Estimates, from a fitted model

Columns: ML-estimated heat of formation [eV/atom]; ML-estimated thermal conductivity [W/(m K)]
LuO3Yb: -3.84 4.2
YN2: -1.10 14
AlGa3: -0.05 68
ZrSiTe4: -0.63 1.2
SrNi2N2: -0.43 14
Ag2C2: 0.62 18
ScTi3: -0.06 15
Ba2Sn4Sb2S9: -0.90 0.75
Rb2HfCl6: -2.30 0.9
TaI5: -0.47 0.69
CaAlAsO4F: -2.91 3.3
HoNi2Sn [Fm-3m, #225]: -0.59 13
Re3As4: -0.15 10
Y5H3: -0.51 9
CuSb2S6: -0.21 1.9
LaC: -0.42 7.1
Ho5Rh2: -0.65 1.6
Mg2HgF5: -3.10 2.7
Hf3As4: -1.03 3.8
GaH3O3: -1.48 4.0
Sm2LuN3 [Immm, #71]: -1.82 5.0
CaO6: -0.84 2.0
Mg(LaO2)2 [Fd-3m, #227]: -3.52 3.3
Cs3Cu2F7: -2.48 1.0
SmO5: -1.56 1.8
Ba2HfSnS6: -1.74 1.1
HfSb: -0.73 13
Y5P3O15: -3.54 4.9
Mn2PbSe6: -0.50 1.4
AgMnO2: -1.38 3.7
TaAl: -0.29 26
MgP2: -0.53 7.2